Crystal  Symmetry  System  Theory  Remark  Result
VMoPd6  P-6m2, hexagonal  -  ML-r2SCAN  -  total solar absorptance of an opaque surface 34.7 %
amorphous Si30Co30Sn23Ta17 oxide  -  -  ML-r²SCAN+rVV10  a learned potential made the glass  average bond length d_avg 1.909 Å
CsAuF3  I4/mmm, tetragonal  -  ML-r²SCAN+rVV10  -  widest phononic band gap 73 1/cm
Ba3NpO6  C2/m  at 300 K  ML-r2SCAN  -  Γ_4ph as a percentage of Γ_total for heat-carrying phonons 12.8